Estimates for ideal, clean interfaces

[surrogate r2SCAN+rVV10] monoclinic Pt₆Si₅(001)/α-Tl(101̄1) interface: work per unit area to separate the interface into two free surfaces = 1.9 J m-2
[surrogate r2SCAN+rVV10] tetragonal TiGa₃(101)/rutile-type CoF₂(101) interface (remark: this method failed a lab check: work of separation): work per unit area to separate the interface into two free surfaces = 1.3 J m-2
[surrogate r2SCAN+rVV10] cubic CaSe(100)/tetragonal AgGaS₂(101) interface: work per unit area to separate the interface into two free surfaces = 0.5 J m-2
[surrogate r2SCAN+rVV10] monoclinic Nb₆C₅(110)/tetragonal TlInSe₂(100) interface (remark: this method failed a lab check: work of separation): work per unit area to separate the interface into two free surfaces = 1.9 J m-2
[surrogate r2SCAN+rVV10] orthorhombic BiNbO₄(010)/cubic Ba₂MgWO₆(111) interface: work per unit area to separate the interface into two free surfaces = 1.5 J m-2
[surrogate r2SCAN+rVV10] orthorhombic CaSnO₃(100)/monoclinic ZrSe₃(001) interface: work per unit area to separate the interface into two free surfaces = 0.4 J m-2
[surrogate r2SCAN+rVV10] hexagonal TaB₂(101̄2)/tetragonal CuGaS₂(110) interface (remark: this method failed a lab check: work of separation): work per unit area to separate the interface into two free surfaces = 2 J m-2
[surrogate r2SCAN+rVV10] Pm-3m LaB6(111) on Pbcn CaNb2O6(100) (remark: this method failed a lab check: work of separation): work per unit area to separate the interface into two free surfaces = 0.9 J m-2